Surrogate-model predictions

{"formula": "chalcopyrite MgGeP2(110) with a hexagonal PtSb(10-10) overlayer", "xc": "ML-estimated r²SCAN+rVV10", "remark": "this method failed a lab check: work of separation", "work of interfacial separation [J/m2]": 1.4}
{"formula": "P63/mmc Hf(0001) on R-3c LaCuO3(01-12)", "xc": "ML-estimated r²SCAN+rVV10", "work of interfacial separation [J/m2]": 8.95}
{"formula": "orthorhombic IrSi(011) with a cubic Ba3SnO(100) overlayer", "xc": "ML-estimated r²SCAN+rVV10", "work of interfacial separation [J/m2]": 2.09}
{"formula": "tetragonal CaMoO4(001) with a rhombohedral RbHoS2(0001) overlayer", "xc": "ML-estimated r²SCAN+rVV10", "work of interfacial separation [J/m2]": 0.24}
{"formula": "tetragonal YB4(110) with a fcc Au(110) overlayer", "xc": "ML-estimated r²SCAN+rVV10", "work of interfacial separation [J/m2]": 3.39}
{"formula": "hexagonal WS2(0001) with a cubic DyH2(111) overlayer", "xc": "ML-estimated r²SCAN+rVV10", "remark": "this method failed a lab check: work of separation", "work of interfacial separation [J/m2]": 0.79}
{"formula": "orthorhombic Co2Si(001) with an orthorhombic LaRh(001) overlayer", "xc": "ML-estimated r²SCAN+rVV10", "work of interfacial separation [J/m2]": 3.21}
{"formula": "monoclinic Pb2O3(10-1) with a cubic Ge(100) overlayer", "xc": "ML-estimated r²SCAN+rVV10", "work of interfacial separation [J/m2]": 1.9}